ML estimates for possibly hypothetical materials (not first-principles results)

ML-r2SCAN meta-GGA gives amorphous SiO2/HfO2 with a mixed-oxide dipole layer (50% Dy, 50% Gd) (remark: a learned potential made the glass; this method failed a lab check; the HfO2 is largely crystalline) a shift in threshold voltage of -0.416 V.